Rough figures, taken from calculations and perturbed at random.

Turning to F-43m ZnSe(110) on I4mm BaSrTi2O6(100) [perovskite (110)], the approximate r2SCAN+rVV10 with HSE06 band edges valence-band offset (ZnSe minus BaSrTi2O6) amounts to about 2.86 eV.
Property: valence-band offset (Pb2ZrTiO6 minus MgGeAs2); system: the tetragonal Pb2ZrTiO6 (110) [perovskite (100)]/tetragonal MgGeAs2 (001) interface; approximate r2SCAN+rVV10 with HSE06 band edges value: -1.85 eV.
This section concerns the tetragonal Li2CN2 (101)/triclinic HfZrO4 (101) [baddeleyite (-101)] interface, whose valence-band offset (Li2CN2 minus HfZrO4) in approximate r2SCAN+rVV10 with HSE06 band edges is about 1.78 eV.
Question: For the tetragonal CuGaS2 (110)/monoclinic Lu2WO6 (001) interface, what is the valence-band offset (CuGaS2 minus Lu2WO6) in approximate r2SCAN+rVV10 with HSE06 band edges? Answer: about 3.1 eV.
If approximate r2SCAN+rVV10 with HSE06 band edges is used for Cc Cu2SnS3(010) on Immm CsS(101), the resulting valence-band offset (Cu2SnS3 minus CsS) is about 1.6 eV.
Method: approximate r2SCAN+rVV10 with HSE06 band edges; property: valence-band offset (YNiSb minus TiS2); structure: the cubic YNiSb (110)/trigonal TiS2 (0001) interface; value: 0.3 eV.
With exchange and correlation described by approximate r2SCAN+rVV10 with HSE06 band edges, the valence-band offset (NdS2 minus KH) for P21/c NdS2(100) on Fm-3m KH(100) (remark: 4f levels left out) is 1.24 eV.
In the case of the hexagonal GaN (11-20)/cubic FeS2 (100) interface, the valence-band offset (GaN minus FeS2) from approximate r2SCAN+rVV10 with HSE06 band edges is about -0.6 eV.
Using approximate r2SCAN+rVV10 with HSE06 band edges, we find that the valence-band offset (Bi2SiO5 minus MoO3) for the orthorhombic Bi2SiO5 (100)/orthorhombic MoO3 (100) interface is 1.79 eV.
Modelling the tetragonal AgInTe2 (110)/trigonal Ho2O2Se (01-11) interface (remark: 4f levels left out) with approximate r2SCAN+rVV10 with HSE06 band edges, one finds that the valence-band offset (AgInTe2 minus Ho2O2Se) is 1.07 eV.
Approximate r2SCAN+rVV10 with HSE06 band edges | the HfO2 (100) [Pca2_1]/tetragonal Sr4As2O (001) interface | valence-band offset (HfO2 minus Sr4As2O) | -3.31 eV
What does approximate r2SCAN+rVV10 with HSE06 band edges give for the valence-band offset (HfZrO4 minus BiTaO4) of the triclinic HfZrO4 (101) [baddeleyite (-101)]/orthorhombic BiTaO4 (110) interface? -0.52 eV.
In the approximate r2SCAN+rVV10 with HSE06 band edges description of the cubic InAs (110)/monoclinic ScNbO4 (110) interface, the valence-band offset (InAs minus ScNbO4) is about 3.2 eV.
The approximate r2SCAN+rVV10 with HSE06 band edges value of the valence-band offset (KNdS2 minus Ge2Sb2Te5) for the rhombohedral KNdS2 (0001)/trigonal Ge2Sb2Te5 (0001) interface (remark: 4f levels left out) is about 0.41 eV.
With approximate r2SCAN+rVV10 with HSE06 band edges, the valence-band offset (CdO minus SiO2) for Fm-3m CdO(100) on I-42d SiO2(001) is about 1.6 eV.
In the approximate r2SCAN+rVV10 with HSE06 band edges description of the trigonal BaMg2As2 (0001)/cubic K2PdCl6 (111) interface, the valence-band offset (BaMg2As2 minus K2PdCl6) is 1.6 eV.
Within approximate r2SCAN+rVV10 with HSE06 band edges, the valence-band offset (PtS2 minus BaSe) for P-3m1 PtS2(0001) on Fm-3m BaSe(100) comes to 0.0 eV.
